Task: estimate the ML-r2SCAN + SOC result for monoclinic CsAsSi₂Se₇ [C2, #5].
Answer: magnitude of the conduction-band spin splitting 12 meV

Q: What does ML-r2SCAN + SOC give for monoclinic SrSb₂Te₄ [Cc, #9]?
A: The magnitude of the conduction-band spin splitting is 57 meV.

Q: What does ML-r2SCAN + SOC give for rhombohedral SrNi₄O₈ [R-3m, #166]?
A: The magnitude of the conduction-band spin splitting is 0 meV.

Task: estimate the ML-r2SCAN + SOC result for monoclinic CsHSiSeS₂ [C2/m, #12].
Answer: magnitude of the conduction-band spin splitting 0 meV

Task: estimate the ML-r2SCAN + SOC result for orthorhombic Li₅MgSbTe₂ [Imm2, #44].
Answer: magnitude of the conduction-band spin splitting 0 meV

Task: estimate the ML-r2SCAN + SOC result for triclinic Sr₉Nb₂(N₃)N₉ [P-1, #2].
Answer: magnitude of the conduction-band spin splitting 0 meV

Q: What does ML-r2SCAN + SOC give for tetragonal KHg(SeH)₂ [I4/m, #87]?
A: The magnitude of the conduction-band spin splitting is 0 meV.

Q: What does ML-r2SCAN + SOC give for BeP2 [P21/c]?
A: The magnitude of the conduction-band spin splitting is 0 meV.

Task: estimate the ML-r2SCAN + SOC result for orthorhombic ScNbF₇ [Cmmm, #65].
Answer: magnitude of the conduction-band spin splitting 0 meV

Q: What does ML-r2SCAN + SOC give for monoclinic MoO₂Cl₂ [Cc, #9]?
A: The magnitude of the conduction-band spin splitting is 12 meV.

Task: estimate the ML-r2SCAN + SOC result for Sr2LiB3TeS9 [Cc].
Answer: magnitude of the conduction-band spin splitting 38 meV

Q: What does ML-r2SCAN + SOC give for monoclinic Rb₂ThBr₄Cl₂ [C2/m, #12]?
A: The magnitude of the conduction-band spin splitting is 0 meV.

Q: What does ML-r2SCAN + SOC give for monoclinic Hf₂H₂SeSCl₂ [P2₁/m, #11]?
A: The magnitude of the conduction-band spin splitting is 0 meV.

Q: What does ML-r2SCAN + SOC give for orthorhombic CsMg₃CdP₃ [Pmm2, #25]?
A: The magnitude of the conduction-band spin splitting is 0 meV.

Q: What does ML-r2SCAN + SOC give for monoclinic Ca₉Hg₆Sb₅Br₁₅ [P2₁/c, #14]?
A: The magnitude of the conduction-band spin splitting is 0 meV.

Q: What does ML-r2SCAN + SOC give for rhombohedral Na₃LiSc₄In₁₆Se₃₂ [R3m, #160]?
A: The magnitude of the conduction-band spin splitting is 0 meV.